Estimated by a model fitted to DFT

At the surrogate HSE06 level, Sc on Si's site next to interstitial H in 4H-SiC in P63mc (remark: shallow levels aren't counted) shows an E_CBM - E(0/−2) of 0.52 eV.
According to ML-estimated HSE06, Ba on Hf's site next to La on Hf's site in monoclinic HfO2 in P21/c (remark: shallow levels aren't counted) has an E_CBM - E(0/−1) of 4.76 eV.